Approximate values from a learned model for known or invented materials.

When LaNi₂Sb₂ [C2/m] is calculated with ML-r²SCAN, the ε″ (interband, 1.5 eV) is 18.4.